Estimates, from a fitted model

For each compound: ML-estimated band-gap energy [eV]; ML-estimated Debye temperature [kelvins]; ML-estimated volume per atom [Å³]
NaTlSe2 = 1.5 160 26
Cs2ZnGe2.91Sn0.09Se8 = 2.2 160 31
Rb0.97Ag0.03F = 7.6 220 23
CsZrAgTe3 = 0.53 140 33
TlEuBr3 = 2.5 130 35
SiGeTe3 = 0.8 160 30
CsGdSe2 = 3.1 190 33
Hf0.2Ti0.8S2 = 0.77 310 19.8
Fe2Si0.95Ge0.05O4 = 3.3 510 10.9
orthorhombic CuAgSnSe3 (Cmc21) = 0.72 190 25
NiP2S4 = 1.5 250 19.6
Zn0.17Hg0.83S = 1.2 170 24
Li2Al2GeSe6 = 2.8 250 24
Ca3Gd3P5 = 1.0 310 24
ZnSc2S2.75Se1.25 = 1.8 320 22
NaRe3S4Br2 = 1.9 160 23
ErGa3S6 = 2.8 290 21
RbSb3BaTe6 = 0.62 160 36
Rb3Tb2Cl9 (R-3c) = 6.2 180 31
cubic Al2BaS3.8Se0.2 (Fd-3m) = 4.3 280 25
PICl6 = 2.7 140 30
Ca7(IrO3)5 = 1.0 350 12.1
Cl5TlZn2 = 4.9 160 27
Na0.5Li1.5KSb = 1.4 260 26